Output of a DFT surrogate for real and hypothetical materials (not simulated directly)

formula  symmetry  system  method  result
La3GaC3  Pmma  -  ML-r2SCAN+rVV10  modulus of elasticity in shear 33 GPa
CrNb2Ag6(132)  Cmcm, #63  -  ML-r2SCAN  γ_surf 1.3 J m⁻²
Cs2Pt3S4  Fmmm, #69  at 300 kelvin  ML-r2SCAN+rVV10  lattice thermal conductivity κl in the absence of isotopic disorder 3 W/mK
SrBiO(BO3)  Pnma, #62  (101)-oriented surface  ML-r2SCAN  IP 5.7 eV